hexagonal Cu3As3O7 (P-6m2) by ML-r2SCAN meta-GGA → widest phonon gap 105 cm-1
cubic AgYCr4S8 (F-43m) by ML-r2SCAN meta-GGA → widest phonon gap 10 cm-1
monoclinic FeRhO3 (Pm) by ML-r2SCAN+U → widest phonon gap 14 cm-1
rhombohedral GeAs3 (R-3m) by ML-r2SCAN+rVV10 → widest phonon gap 14 cm-1
monoclinic CuTeSCl (P2_1/c) by ML-r2SCAN+rVV10 → widest phonon gap 45 cm-1
orthorhombic ordered Hf0.25Ti0.75O2 (Pbcm) by ML-r2SCAN+U → widest phonon gap 3 cm-1
triclinic K6Na2La3Lu4InO16 (P-1) by ML-r2SCAN meta-GGA → widest phonon gap 11 cm-1
monoclinic NaNd2NbO6 (C2/m) by ML-r2SCAN meta-GGA → widest phonon gap 28 cm-1
monoclinic Y6Sc6AlSb3O27 (Cm) by ML-r2SCAN meta-GGA → widest phonon gap 13 cm-1
orthorhombic tetracesium lead hexabromide (Cs4PbBr6) (Cmmm) by ML-r2SCAN+rVV10 → widest phonon gap 3 cm-1
monoclinic MgNiSi2O6 (C2/c) by ML-r2SCAN+U → widest phonon gap 108 cm-1
triclinic MgUCu6SnAs2 (P1) by ML-r2SCAN meta-GGA → widest phonon gap 9 cm-1
monoclinic Y3Al2In2GaCu4 (C2/m) by ML-r2SCAN meta-GGA → widest phonon gap 20 cm-1
tetragonal AgCd2GaTe4 (I-42m) by ML-r2SCAN+rVV10 → widest phonon gap 19 cm-1
triclinic SrNd2Zr2BF19 (P1) by ML-r2SCAN meta-GGA → widest phonon gap 176 cm-1
monoclinic Hg2NiTeO6 (P2_1/m) by ML-r2SCAN+U → widest phonon gap 23 cm-1
cubic MnSi3Ag3Pt12 (Pm-3m) by ML-r2SCAN meta-GGA → widest phonon gap 87 cm-1
monoclinic sodium antimonite (NaSbO2) (C2/c) by ML-r2SCAN meta-GGA → widest phonon gap 14 cm-1
cubic Sc5Zn9Pd6 (Pm-3m) by ML-r2SCAN meta-GGA → widest phonon gap 5 cm-1
rhombohedral NiCN3 (R-3c) by ML-r2SCAN+U → widest phonon gap 641 cm-1
RbNaHfTe2S (Cmcm) by ML-r2SCAN meta-GGA → widest phonon gap 34 cm-1
orthorhombic Mg2CoV2O8 (Cmce) by ML-r2SCAN+U → widest phonon gap 176 cm-1
monoclinic Dy2OSe2 (P2_1/c) by ML-r2SCAN meta-GGA → widest phonon gap 97 cm-1
trigonal TbAs3Se6 (P3m1) by ML-r2SCAN+rVV10 → widest phonon gap 6 cm-1
monoclinic Ag2CdSnSe2S2 (C2) by ML-r2SCAN meta-GGA → widest phonon gap 55 cm-1
orthorhombic KSbO2 (Pnma) by ML-r2SCAN meta-GGA → widest phonon gap 50 cm-1
orthorhombic NiTe2O5 (Pbcn) by ML-r2SCAN+U → widest phonon gap 64 cm-1
trigonal Pb3Mg3(SeO6)(PO4)2 (P321) by ML-r2SCAN meta-GGA → widest phonon gap 210 cm-1
tetragonal Ca2V4Sn2B2O19 (I-4m2) by ML-r2SCAN meta-GGA → widest phonon gap 133 cm-1
rhombohedral CuZrNSe (R-3m) by ML-r2SCAN meta-GGA → widest phonon gap 88 cm-1
monoclinic BaFe(PO4)2 (P2_1/m) by ML-r2SCAN+U → widest phonon gap 227 cm-1
orthorhombic Sr2Ni2Zn (Immm) by ML-r2SCAN meta-GGA → widest phonon gap 3 cm-1